Learned estimates of DFT results for real and hypothetical materials (not simulated directly):

We ran ML-r2SCAN on ZrTa4Mo5 (space group P4/mmm) and found that its elastic constant (C13) is 155 GPa.
We ran ML-r2SCAN on Ca₂Ni₅Mo₄ (space group Fmmm) and found that its elastic constant (C33) is 249 GPa.
When MgPd(111) on PtGe(101) is calculated with ML-r2SCAN+rVV10, the contact potential is -0.63 eV.
When Sc5SiSe5 (space group Cm) is calculated with ML-r2SCAN, the net magnetic moment is 0.000 μB/atom.
We ran ML-r2SCAN on Ni₅Ga₂Al (space group I4/mmm) and found that its rms Fermi velocity is 4.43 ×10⁵ m/s.
We ran ML-r2SCAN+rVV10 on Pa₃Be₂Cd₃Cu₃Cl₂₂ (space group P3̄1c) and found that its hole mass (in the ab plane) is 29.8 m_e.
We ran ML-r2SCAN+rVV10 with HSE06 band edges on Pnma Co2Si(001) on Pnnm CaCl2(010), fit 2 (remark: this method failed a lab check) and found that its hole barrier is 3.72 eV.
When Y₂Pd₃Ga₆ (space group P6̄2m) is calculated with ML-r2SCAN, the interband ε2 (0.75 eV) is 67.
When NaAuIn₃Pb (space group Pmma) is calculated with ML-r2SCAN, the interband ε2 (1 eV) is 58.
We ran ML-r2SCAN on Ca₃OsWP₄ (space group P6̄) and found that its cohesive energy is 4.77 eV/atom.
We ran ML-r2SCAN on Sr2Ir4Zn3Ga (space group P-4m2) and found that its elastic constant (C13) is 106 GPa.
We ran ML-r2SCAN on Ti₃SnO₈ (space group I4̄2m) and found that its strongest infrared line's intensity is 6147 km/mol.
We ran ML-r2SCAN on NdCo₄B₄ (space group P4₂/n) and found that its elastic constant (C33) is 428 GPa.
We ran ML-r2SCAN on Ti₂VRu (space group Fmmm) and found that its interband ε2 (2 eV) is 27.7.
When Ba₃₅BeO₃₆ (space group P3m1) is calculated with ML-r2SCAN, the vibrational free energy (298 K) is -21 meV/atom.
We ran ML-r2SCAN, against HSE06's band edges on a Sn-on-Te substitution in ordered SiTe₁.₅Se₀.₅ (space group I4̄) and found that its defect's deepest level, from the nearer band edge is 0.81 eV.